Machine-learning estimates for known or invented materials:

Compound & Symmetry & Method & Effective mass of electrons [m_e] \\
\hline
cubic TiRuBeSn & F4̄3m & ML-DFT (r2SCAN) & 1.00 \\